A fitted model's guesses for materials that may not exist (not simulated directly)

Q: What does ML-r2SCAN meta-GGA give for CaMg$_2$In$_3$ [P6$_3$/mmc, hexagonal]?
A: The permittivity at 633 nm (ε1) is -24.

Q: What does ML-r2SCAN meta-GGA give for La$_3$Al$_3$In$_{11}$MoRu$_6$ [Pmmm, orthorhombic]?
A: The permittivity at 633 nm (ε1) is 5.